Rough figures, taken from calculations and perturbed at random.

We consider Mg on Cu's site next to interstitial H in Cu2O (Pn-3m) (remark: the host may rearrange around Mg_Cu–H_i(0)), for which the approximate HSE06 Eb for neutral pair from neutral constituents (isolated defects minus complex) is about 2.04 eV.
Approximate HSE06 Eb for neutral pair from neutral constituents (isolated defects minus complex) for substitutional In on the Ga site paired with substitutional Zn on the Ga site (In_Ga–Zn_Ga) in zinc-blende GaAs (F-43m): -0.55 eV.
What does approximate HSE06 give for the energy of segregation to the interface from within Al0.5Ga0.5As of the Al0.5Ga0.5As/GaAs(001) heterostructure with an interfacial As atom replaced by Bi (1.56×10¹⁴ atoms/cm²)? -0.24 eV.
Estimated ε(−1/−2) − Ev for a substitutional Zn impurity paired with a substitutional Zn impurity (Zn_Si–Zn_Si) in c-Si (approximate r2SCAN): -0.02 eV.
Note on vacancy-assisted diffusion of substitutional B on C sites in rock-salt TaC (Fm-3m): migration energy (Em) for three-dimensional transport with approximate r2SCAN is 4.53 eV.
Q: What is the approximate HSE06 max. ETS over solute jumps for N migration by the vacancy mechanism in SiC (F-43m, 3C, on Si's site, paired with a vacancy of Si, charge -1, unpaired electrons: 2)? A: 5.9 eV.
Approximate HSE06 | substitutional Hf on the La site paired with substitutional N on the O site (Hf_La–N_O) in hexagonal La2O3 (remark: a level of Hf_La–N_O(-1) may be missing) | Ec − ε(−1/−2) | 0.29 eV
The approximate HSE06 prediction for the Eb for neutral pair from neutral constituents (isolated defects minus complex) of substitutional Si on the B site paired with substitutional Si on the B site (Si_B–Si_B) in h-BN (P63/mmc) is about 0.98 eV.
For Fe on Ga's site next to N on O's site in β-Ga2O3 (C2/m) (remark: the host may rearrange around Fe_Ga–N_O(+4); Fe_Ga–N_O(+4) may not be converged; Fe_Ga–N_O(+2) has rearranged away from the named sites; the host may rearrange around Fe_Ga–N_O(+2)), the Ec − ε(+4/+2) expected from approximate HSE06 is about 3.24 eV.
The approximate r2SCAN data give the upper bound on the 3D migration barrier for Ti interstitial migration in polar orthorhombic HfO2 (Pca21, charge state +4) as 3.54 eV.
